Machine-learning estimates, not calculations

* P42/n Nb3Si(110) on I4/mcm Ta5Ge3(110): ML-predicted r2SCAN+rVV10 work of separation W_sep 4.97 J/m^2
* LuIr2(111) [Fd-3m]/CoSi(111) [P2_13] interface: ML-predicted r2SCAN+rVV10 work of separation W_sep 4.03 J/m^2
* TiO2(101) [P4_2/mnm]/MgBe2N2(10-11) [P-3m1] interface: ML-predicted r2SCAN+rVV10 work of separation W_sep 1.26 J/m^2
* Ni(111)/α-MoB-structured WB(110): ML-predicted r2SCAN+rVV10 (remark: this method has passed no lab check, and failed one on pairs that react) work of separation W_sep 4.32 J/m^2
* Ni(001)/Si-terminated W5Si3-structured W5Si3(110): ML-predicted r2SCAN+rVV10 (remark: this method has passed no lab check, and failed one on pairs that react) work of separation W_sep 4.51 J/m^2
* Ag2F(01-11) [P-3m1]/AuBr(001) [P4_2/ncm] interface: ML-predicted r2SCAN+rVV10 (remark: this method failed a lab check: work of separation) work of separation W_sep 0.38 J/m^2
* Sn(100) [I4_1/amd]/AuSn(0001) [P6_3/mmc] interface: ML-predicted r2SCAN+rVV10 work of separation W_sep 1.76 J/m^2
* CuZn(110)/Ta-terminated ε-Fe2N-structured Ta2N(0001): ML-predicted r2SCAN+rVV10 (remark: this method has passed no lab check, and failed one on pairs that react) work of separation W_sep 4.18 J/m^2
* Ag(001)/matlockite-structured BiOCl(001): ML-predicted r2SCAN+rVV10 (remark: this method failed a lab check: a work of adhesion's change between two substrates) work of separation W_sep 0.51 J/m^2
* Fm-3m Al(100) on I4/mmm Pt2Si(112): ML-predicted r2SCAN+rVV10 work of separation W_sep 2.98 J/m^2
* Ga(010)/wolframite-structured InTaO4(010): ML-predicted r2SCAN+rVV10 (remark: this method failed a lab check: a work of adhesion's change between two substrates) work of separation W_sep 1.31 J/m^2
* Sr(111)/Fe2P-structured Pd2Si(10−11): ML-predicted r2SCAN+rVV10 (remark: this method has passed no lab check, and failed one on pairs that react) work of separation W_sep 2.25 J/m^2
* Pm-3m Pd3Sn(100) on P4/nmm PaAs2(001): ML-predicted r2SCAN+rVV10 work of separation W_sep 3.06 J/m^2
* Ni(001) on B-ended ZrB2(0001) (aluminium diboride structure): ML-predicted r2SCAN+rVV10 (remark: this method has passed no lab check, and failed one on pairs that react) work of separation W_sep 5.54 J/m^2
* WSi2(001) [I4/mmm]/Lu(10-10) [P6_3/mmc] interface: ML-predicted r2SCAN+rVV10 work of separation W_sep 3.57 J/m^2
* WC(11-20) [P-6m2]/Ba2ZnN2(001) [I4/mmm] interface: ML-predicted r2SCAN+rVV10 (remark: this method failed a lab check: work of separation) work of separation W_sep 1.81 J/m^2